Surrogate-model predictions for possibly hypothetical materials.

1. 1L-ZrNCl/Rh(100): ML-r2SCAN+rVV10 work per unit area to rigidly separate the interface 0.54 J/m2
2. Ti2Fe4BaO11 in C2/c, #15: ML-r2SCAN (remark: without LO-TO splitting) maximum zone-center phonon frequency (no LO-TO splitting) 762 cm^-1
3. a-Ge80As8Se7Sn5: ML-r2SCAN+rVV10 (remark: a learned potential made the glass) density (d) 5.31 g/cm^3
4. Sr5B3O9F in Pnma, #62: ML-r2SCAN static dielectric constant ε0 9.4
5. MoRh3Yb in Pm-3m, #221, (111) face: ML-RPBE adsorption energy of atomic nitrogen at the GGA-RPBE level -0.73 eV
6. a-Ca0.55Si0.45O0.77N0.45: ML-r2SCAN (remark: a learned potential made the glass) static dielectric constant ε0 11.7
7. Al2Na2Te3S in Cmcm, #63, (130) face: ML-r2SCAN VBM depth below vacuum 5.30 eV
8. SrSm2Se4O12 in P-1, #2: ML-r2SCAN bulk modulus K 46.1 GPa
9. MgSrS2 in R-3m, #166: ML-r2SCAN optical dielectric constant calculated with r2SCAN 4.67
10. a-SiO2-MgO-Sc2O3 (molar ratio 65.6:25.1:9.3): an ML model of a learned potential mass per unit volume 2.62 g/cm^3
11. InGaAs2 in P-4m2, #115, Si_In: ML-HSE06 (remark: further charges may be stable) donor level (0/+) above Ev 0.72 eV
12. Al8Pd4Y in I4/mmm, #139, (001) face: an ML model of the study of adsorption in HSE06+D4 (starting from r2SCAN's structures) E_ads(H) from HSE06+D4 -0.58 eV
13. In3Sc5N3 in P6_3/mmc, #194, neutral Vac_N, N-rich limit: ML-r2SCAN energy of formation 4.82 eV
14. PbCdNi2 in Fm-3m, #225: ML-r2SCAN electron-phonon resistivity at 300 K 14.2 uOhm cm
15. GaSb/AlAs0.375Sb0.625 heterojunction, coherently strained to (001)-oriented GaSb: ML-HSE06+SOC (remark: this method failed a lab check) VBM of GaSb relative to AlAs0.375Sb0.625 0.56 eV
16. Si0.46875Ge0.53125/Si0.90625Ge0.09375 on Si(001): ML-HSE06+SOC (remark: this method failed a lab check) CBM of Si0.90625Ge0.09375 relative to Si0.46875Ge0.53125 -0.16 eV